Estimated by a model fitted to DFT

Formula & Theory & Remark & Result \\
\hline
NaCl-type GdSb(100)/hexagonal GaS(0001) junction & estimated r²SCAN+rVV10 & this method failed a lab check: work of separation & work per unit area to separate the interface into two free surfaces 0.9 J/m2 \\
In$_{2}$O$_{3}$(11$\bar{2}$0) (corundum type) covered by K(110) & estimated r²SCAN+rVV10 & this method failed a lab check: a work of adhesion's change between two substrates & reversible work per unit area to separate the interface into two free surfaces 1.12 J/m2 \\